Compound  Space group  Theory  Onset of direct absorption at 10 per μm [eV]
K3Co(CO2)6  I4cm  ML-r²SCAN+U shifted to the HSE06 gap  5.76
barium lutetium protactinium oxide Ba2LuPaO6  Fm-3m  ML-r²SCAN shifted to the HSE06 gap  6.41
C14H32Br6P2Se  P-1  ML-r²SCAN+rVV10 shifted to the HSE06 gap  3.78
Rb3KIn2Br6  C2/m  ML-r²SCAN+rVV10 shifted to the HSE06 gap  4.31
strontium magnesium tin oxide Sr2MgSnO5  C2/c  ML-r²SCAN shifted to the HSE06 gap  5.53
bismuth molybdenum oxide Bi2Mo6O21  P-1  ML-r²SCAN+rVV10 shifted to the HSE06 gap  4.08
sodium cerium zinc selenide Na2CeZnSe4  P2/m  ML-r²SCAN+rVV10 shifted to the HSE06 gap  2.20
magnesium gold fluoride MgAuF5  C2/c  ML-r²SCAN+U shifted to the HSE06 gap  5.45